Estimated by a model fitted to DFT

ML-estimated HSE06 gives silicon substituting for oxygen next to a lithium atom at an interstitial site in wurtzite ZnO a binding energy (positive if they attract) (Si_O(+4) + Li_i(+1) → Si_O–Li_i(+5)) of -1.06 eV. ML-HSE06 gives the Sr_La-Na_i pair in rhombohedral LaAlO3 (remark: shallow levels aren't counted) a thermodynamic +1/0 level above the valence band of 0.1 eV. estimated HSE06 gives substitutional Ca on the Ga site as a nearest neighbour of substitutional Mo on the Ga site in β-Ga2O3 (remark: shallow levels aren't counted) a E(+2/+1) − E_VBM of 1.76 eV. estimated HSE06 predicts that interstitial Li next to interstitial Ni in wurtzite GaN (P63mc) has a binding energy (attraction positive) for Li_i(+1) + Ni_i(+1) → Li_i–Ni_i(+2) of -0.35 eV. ML-predicted HSE06 predicts that a substitutional Pt impurity neighboring a vanadium interstitial in Si has a binding energy (positive if they attract) (Pt_Si(-1) + vanadium_i(+1) → Pt_Si–vanadium_i(0)) of 1.47 eV. ML-HSE06 gives interstitial Na next to interstitial Si in beta-Si3N4 (P63/m) a binding energy, neutral complex from neutral partners of 2.29 eV. surrogate HSE06 gives a Be atom occupying a Mo site next to a K interstitial in 2H-MoS2 a binding energy associated with Be_Mo(-3) + K_i(+1) → Be_Mo–K_i(-2) of 1.54 eV. estimated HSE06 gives substitutional Al on the Hf site immediately neighbouring the In-on-Hf substitution in HfO2 (Pca21) (remark: shallow levels aren't counted) a ε(0/-2) above the valence band maximum of 1.44 eV. surrogate HSE06 gives the nearest-neighbour pair of the F_As substitutional defect and substitutional Ti on the Ga site in zinc-blende GaAs (remark: shallow levels aren't counted) a -1/-2 charge-state transition energy above the VBM of 1.32 eV. surrogate HSE06 gives the Ga_O-Zn_Y pair in bixbyite Y2O3 a binding energy (positive if they attract) (Ga_O(+1) + Zn_Y(-1) → Ga_O–Zn_Y(0)) of 2.15 eV. ML-estimated HSE06 gives the Ba_W-C_i pair in bulk 2H-WSe2 a charge-conserving binding energy for Ba_W(-2) + C_i(+1) → Ba_W–C_i(-1) of 2.05 eV. surrogate HSE06 gives Pt on the Ge site next to Pt at a Ge site in germanium (remark: shallow levels aren't counted) a transition level below conduction band (-1/-2) of 0.18 eV.